ML estimates for known or invented materials (not calculations):

Calculations on HClO3(011) (P2_12_12_1) (from the bulk band edges) with ML-HSE06 yield an ionization potential (IP) of 9.55 eV.
With ML-r2SCAN, we obtain for Zr9H20C16O17 (P1) a CBM effective mass of 8.6 m0.